According to ML-r2SCAN+rVV10 with HSE06 band edges, Rh(001) on Li2O(111) (antifluorite structure) has an n-type barrier height of 4.39 eV.
According to ML-r2SCAN+rVV10 with HSE06 band edges, the CuZn(110)/MgF2(100) (rutile type) interface has an n-type barrier height of 2.70 eV.